Calculated results with some random noise added

monoclinic HfO2, F_O-La_Hf pair
functional: approximate HSE06
binding energy (positive if they attract) (between neutral defects): 5.62 eV